Estimated by a model fitted to DFT

Task: estimate the ML-r2SCAN result for Ni_In–V_In pair in the -4 charge state in bixbyite In2O3.
Answer: long-range migration barrier 1.94 eV

Task: estimate the estimated HSE06 result for iodine migration by the vacancy mechanism in ZrSiO4 [I41/amd] (zircon-type, on O's site, paired with a vacancy of O, charge +3).
Answer: kinetic barrier to long-range diffusion 3.19 eV